Estimated by a model fitted to DFT

Compound	Method	Remark	Result
K(110)/MoB2(01−12) (rhombohedral MoB2 type) interface	ML-r2SCAN+rVV10	this method has passed no lab check, and failed one on pairs that react	interface separation energy 1.34 J m⁻²
Al3Sc(111)/SrMoO4(001) (scheelite type) interface	ML-r2SCAN+rVV10	this method failed a lab check: a work of adhesion's change between two substrates	interface separation energy 0.9 J m⁻²
HfSe2(0001) with a Zr(0001) overlayer	ML-r2SCAN+rVV10	this method failed a lab check: work of separation	work of separation per unit area 1.75 J m⁻²
MoSe2(0001) with an YbPd(110) overlayer	ML-r2SCAN+rVV10	this method failed a lab check: work of separation	work of separation per unit area 1.13 J m⁻²
TiO2(100) (P42/mnm) with a ScGe2(001) overlayer	ML-r2SCAN+rVV10	this method failed a lab check: work of separation	work of separation per unit area 0.98 J m⁻²
Rb2Se3(010) with a β-W(100) overlayer	ML-r2SCAN+rVV10	this method failed a lab check: work of separation	work of separation per unit area 1.83 J m⁻²
Pb2ZrTiO6(110) [perovskite (100)] with a NiAl(110) overlayer	ML-r2SCAN+rVV10	this method failed a lab check: work of separation	work of separation per unit area 1.43 J m⁻²
Pd3B(010) with a Fe(100) overlayer	ML-r2SCAN+rVV10	-	work of separation per unit area 3.28 J m⁻²